However they are worded, all statements below give machine-learned estimates of the named method's results, not calculations or measurements. Some random noise has been added.

As for a layer of Re(0001) on a substrate of ZnO(10-10) (wurtzite structure) with H at a dose of 9.0e14 cm^-2 sandwiched between them (remark: this method failed a lab check: a work of adhesion's change between two substrates), the work of separation with estimated r2SCAN+rVV10 comes out at about 1.2 J/m².
Note that the estimated r2SCAN energy of segregation (dopant at the optimal interface site minus dopant in the semiconductor) for a single C atom replacing Si sitting between the MoB film and the SiGe(001) surface (remark: an idealized interface) is -1.0 eV.
Estimated HSE06 neutral-pair binding energy (positive when the pair is more stable than its separate neutral parts) for Al2O3 (C2/m) containing Li at an interstitial site and an extra N atom between lattice sites as nearest neighbours: 4.02 eV.
For an interstitial B atom adjacent to substitutional Mg on the Si site in ZrSiO4, the defect binding energy (pair and separate parts all uncharged, positive means bound) expected from estimated HSE06 is 7.9 eV.
The estimated HSE06 functional places the pairing energy (isolated neutral defects minus neutral pair, positive if bound) for a defect pair in wurtzite AlN with Sc at an interstitial site next to the Ca-on-Al substitution at about 4.84 eV.
For the pairing energy (isolated neutral defects minus neutral pair, positive if bound) of substitutional Se on the Ge site directly beside one Li atom in an interstitial position in Ge (Fd-3m), estimated HSE06 yields about 0.6 eV.
Estimated r2SCAN+rVV10 work of adhesion (energy per area to part the interface into relaxed surfaces, leaving the impurity where the energy is lower) for the Pb(111)/AlPO4(10-12) (berlinite structure) interface after the addition of 0.77 ML of Cl (remark: this method failed a lab check: a work of adhesion's change between two substrates): 0.3 J/m2.
For Rh(001) on bixbyite-type Sc2O3(110) with Cl at 7.3 atoms per nm² between them (remark: not checked against measurements), estimated r2SCAN gives the interfacial work of separation (both surfaces relaxed, impurity retained by the one that binds it more strongly) as 0.3 J/m².
For reference, the estimated r2SCAN interface segregation energy (referenced to the dopant inside the semiconductor, negative if the best interface site attracts it) for the CaSi/Si(110) interface with the S_i defect (remark: an idealized interface) is -2.85 eV.
